Values estimated by a neural network for materials that may not exist (not first-principles results).

C8H12CuN18O6 (P-1) by ML-r²SCAN+rVV10 -> TMF 5.3 K
BiCuSnO2S (P4/nmm) by ML-DFT (r2SCAN) -> cohesive energy of the solid 3.90 eV atom⁻¹
Y2Ag3Zn4In (P-4m2) by ML-DFT (r2SCAN) -> ε″ (interband, 3 eV) 9.5
PSi3C3N (Pm) by ML-DFT (r2SCAN) -> electron polaron mass 0.57 m_0
Hf2Fe9N (P4/mmm) by ML-DFT (r2SCAN) -> cohesive energy per atom with spin-orbit coupling (SOC) 5.06 eV atom⁻¹
ordered Ga0.5Al0.5F2 (C2/m) by ML-r²SCAN + spin-orbit coupling -> valence-band spin-splitting strength αv 0.0000 eV Å
RbLaPbO3 (C2/m) by ML-DFT (r2SCAN) -> theoretical density 6.18 g cm⁻³
Co3Mo2Si3 (Fm-3m) by ML-DFT (r2SCAN) -> maximum local moment m_max 0.74 μB
MgSn2Bi2 (C2/m) by ML-r²SCAN+rVV10 -> bulk modulus (K) 41 GPa
SrNi2S3 (P4_12_12) by ML-r²SCAN+rVV10 and r²SCAN -> highest longitudinal piezoelectric constant e 0.00 C/m²
NaLa4Pd15 (C222_1) by ML-DFT (r2SCAN) -> DOS at EF with SOC 0.331 per eV per atom
Al2GaRu3 (Cm) by ML-DFT (r2SCAN) -> real permittivity ε′ at 633 nm 2.9